Values estimated by a neural network for real and hypothetical materials (not calculations)

| compound | method | ρ [g/cm³] |
|---|---|---|
| Si₁₉.₂Sc₁₇O₆₃.₈ glass | an ML model of a learned potential | 2.90 |
| GeSbSe glass (atomic ratio Ge:Sb:Se = 14:21:65) | an ML model of a learned potential | 4.63 |
| Si₁₇.₄Mg₁₄.₁Ta₅.₆O₆₂.₉ glass | an ML model of a learned potential | 3.54 |
| amorphous Y60Sb40 oxynitride with 23% N | an ML model of a learned potential | 5.11 |
| Si₂₉.₉Al₄.₁O₆₆ glass | an ML model of a learned potential | 2.22 |
| amorphous As31Ga13Se56 | an ML model of a learned potential | 4.43 |
| GaSeS glass (atomic ratio Ga:Se:S = 12:78:10) | an ML model of a learned potential | 4.04 |
| GaAsTe glass (atomic ratio Ga:As:Te = 4:28:68) | an ML model of a learned potential | 5.50 |
| amorphous Ge28Sb7Se65 | an ML model of a learned potential | 4.20 |
| amorphous Si45Sr31Mg24 oxynitride with 37% N | an ML model of a learned potential | 3.46 |
| amorphous Si38S62 | an ML model of a learned potential | 1.79 |
| Si₁₆.₄Sc₁₂.₅Al₁₀.₂O₄₈.₇N₁₂.₂ glass | an ML model of a learned potential | 3.03 |
| amorphous As65Sr35 oxide | an ML model of a learned potential | 4.02 |
| amorphous Sb13Ga8Te59S20 | an ML model of a learned potential | 5.31 |
| GeSiSbSe glass (atomic ratio Ge:Si:Sb:Se = 24:15:6:55) | an ML model of a learned potential | 4.08 |
| Al₁₈.₈Y₁₁.₄Sc₄.₇Si₄.₃O₆₀.₉ glass | an ML model of a learned potential | 3.71 |